These calculated values have been blurred a little, so none is exact

According to approximate HSE06, Sc on Hf's site next to Sc on Hf's site in monoclinic HfO2 (P21/c) (remark: the host may rearrange around Sc_Hf–Sc_Hf(+1); the host may rearrange around Sc_Hf(+1)) has a complex binding energy for Sc_{Hf}^× + Sc_{Hf}^• → (Sc_{Hf}–Sc_{Hf})^• (energy cost of separating the pair) of 1.29 eV.

According to approximate HSE06, the gallium-scandium pair (Ga_{i}–Sc_{Ga}) in wurtzite GaN (#186) (remark: Sc_Ga–Ga_i(+3) has rearranged away from the named sites) has a complex binding energy for Sc_{Ga}^× + Ga_{i}^••• → (Sc_{Ga}–Ga_{i})^••• (energy cost of separating the pair) of 0.9 eV.

According to approximate HSE06, the chlorine-bismuth pair (Cl_{i}–Bi_{Si}) in diamond cubic Si has a complex binding energy for Bi_{Si}^× + Cl_{i}^× → (Bi_{Si}–Cl_{i})^× (energy cost of separating the pair) of 0.75 eV.